| Crystal | Space group | Case | Method | Remark | Result |
|---|---|---|---|---|---|
| Nb2IrBr4O3F5 | Imm2 | (110) surface | ML-r²SCAN+rVV10 | - | surface energy 0.2 J/m2 |
| TaV15 | Pm-3m | - | ML-r2SCAN meta-GGA | - | estimated band gap 0.0 eV |
| Mg2GaSbO6 | Fm-3m | - | ML-HSE06 hybrid DFT | - | estimated band gap 3.7 eV |
| single-layer PbI2 on a TiN (110) electrode | - | - | ML-r²SCAN+rVV10 | - | unrelaxed work of separation 1.6 J/m² |
| Cm AlGa3N4(010) [wurtzite (11-20)] on R-3 CaSnO3(10-14) | - | - | ML-r²SCAN+rVV10 with HSE06 band edges | - | valence offset (film less substrate) 1.8 eV |
| Li2SiSe3 | Cc | Li vacancy diffusion, ion charge: 1, path: the easiest | ML-r²SCAN+rVV10 on a learned potential's paths | - | migration barrier 0.3 eV |
| In0.5625Al0.125Ga0.3125P–In0.625Al0.375P0.6875Sb0.3125 heterointerface on InP(001) | - | - | ML-HSE06 + SOC | this method failed a lab check | electron barrier from the first layer into the second 0.2 eV |
| Sb2Te3 (0001)/Ta (100) interface | - | - | ML-r²SCAN+rVV10 | this method failed a lab check | work of separation 2.7 J/m² |
| Ce2Ge2PdBr6Cl8 | P-1 | - | ML-HSE06 hybrid DFT | - | electronic permittivity 3.5 |
| strontium indate (SrIn2O4) | Cmcm | at a temperature of 300 K | ML-r2SCAN meta-GGA | - | isotopically pure lattice thermal conductivity 8 W/(m K) |
| a-HfO2 with a crystalline Ta3V overlayer, with 7 O/nm² at the interface | - | - | ML-r2SCAN meta-GGA | a learned potential made the glass | unrelaxed work of separation 2.7 J/m² |
| Ba0.5Pb0.5SnO3–KTaO3 heterointerface on SrTiO3(001) | - | - | an ML model of a dielectric-dependent hybrid + SOC | this method failed a lab check | hole barrier from the first layer into the second 0.5 eV |
| NbCrN contact on InAlP2 (001) | - | - | ML-r2SCAN meta-GGA | - | interface energy 0.3 J/m² |
| Cu3In2GaSe6 | C2 | Mg on Cu's site | ML-r²SCAN with HSE06 band edges | further charges may be stable | transition level above valence band (+1/0) 0.9 eV |
| SiO2/HfO2 (amorphous, oxide dipole layer with Ta/Tm = 50/50) | - | - | ML-r2SCAN meta-GGA | a learned potential made the glass; this method failed a lab check; the HfO2 is largely crystalline | threshold shift -0.08 V |
| CrSb | P1 | - | ML-r2SCAN meta-GGA | without LO-TO splitting | highest zone-center phonon frequency 244 cm-1 |
| SrMnV2O8 | C2/m | - | ML-r²SCAN+U and HSE06 | - | electronic permittivity 4.2 |
| Gd5Ru19P12 | P-62m | - | ML-r2SCAN meta-GGA | - | estimated band gap 0.0 eV |
| non-crystalline Si0.62Zr0.2B0.18O1.91 | - | - | ML-r²SCAN+rVV10 | a learned potential made the glass | Young's modulus 59 GPa |
| In2MgSiN4 | P21/m | Nb at the Mg position (Nb_{Mg}) | ML-r²SCAN with HSE06 band edges | further charges may be stable | transition level above valence band (0/-1) 2.8 eV |
| ErCs3O3 | C2/m | - | ML-r2SCAN meta-GGA | - | static dielectric constant 11 |
| Sc2Zr11CeCs2O28 | R-3m | - | ML-r2SCAN meta-GGA | without LO-TO splitting | highest zone-center phonon frequency 762 cm-1 |
| La2Ni7 | R-3m | (0001) surface | an ML model of the study of adsorption in HSE06+D4 (starting from r²SCAN's structures) | - | adsorption energy of O by HSE06+D4 -1.3 eV |
| AgGaSc3 | Cmcm | - | ML-r2SCAN meta-GGA | - | phonon-limited resistivity at 300 K 63 μΩ cm |
| ReHf2 | Cmcm | (001) face | ML-RPBE | - | adsorption energy of O by RPBE -2.7 eV |
| Pt5Se4 | P21/c | - | ML-r2SCAN meta-GGA | - | bulk modulus 134 GPa |
| vanadium dioxide (VO2) | Fm-3m | (110) face | ML-r2SCAN meta-GGA | - | surface energy 0.6 J/m2 |
| TaGaCaO5 | C2/c | neutral vacant Ta site (Va_{Ta}), in the tantalum-rich limit | ML-r2SCAN meta-GGA | - | formation energy 16.4 eV |
| Mo2N (100)/Ti2AlN (0001) interface | - | - | ML-r²SCAN+rVV10 | this method failed a lab check | work of separation 4.8 J/m² |
| AcPrFe2O6 | Pmma | interstitial Pr | ML-HSE06 hybrid DFT | further charges may be stable; 4f levels left out | transition level above valence band (+1/0) 3.3 eV |
| AlMgAgF6 | P-31c | (10-12) face, from the bulk band edges | ML-r2SCAN meta-GGA | - | ionization energy 7.1 eV |
| BiLaB2O6 | Cmc21 | (201) face | ML-r2SCAN meta-GGA | - | surface energy 0.7 J/m2 |